compound; space group; theory; result
Ca2HfTa2C9; Fmm2; ML-r2SCAN; ħω_p (r²SCAN) 3.45 eV
BaPb; Cmcm; ML-r2SCAN; plasma frequency 1.90 eV
Nb5Ge4; P63/mcm; ML-r2SCAN; plasma frequency 3.02 eV
Ca3Y4U8; R32; ML-r2SCAN; plasma frequency 1.56 eV
Zr6ZnIn5; Pmmm; ML-r2SCAN; plasma frequency 4.09 eV
Mg14CdSn; P-6m2; ML-r2SCAN; plasma frequency 5.36 eV
Mg5Ga; P21/m; ML-r2SCAN; plasma frequency 6.55 eV
Ba8Zr6In11Rh13; I-4m2; ML-r2SCAN; plasma frequency 1.88 eV